ML-DFT (r2SCAN) gives amorphous Co65B20Fe9Zr6 (remark: a learned potential made the glass) a formation energy per atom (E$_{form}$) of -0.04 eV atom⁻¹. ML-r2SCAN+rVV10 predicts that Hf-Mg-O-N glass (cation ratio Hf:Mg = 87:13, N/(N+O) = 0.41) (remark: a learned potential made the glass) has a tensile modulus of 160 GPa. ML-r2SCAN+rVV10 gives Zr-Al-O-N glass (cation ratio Zr:Al = 76:24, N/(N+O) = 0.3) (remark: a learned potential made the glass) a formation energy per atom (E$_{form}$) of -2.92 eV atom⁻¹. ML-DFT (r2SCAN) gives LiCr$_4$FeSb$_7$TeSe$_8$ (space group P1) an ω$_p$ of 0.93 eV.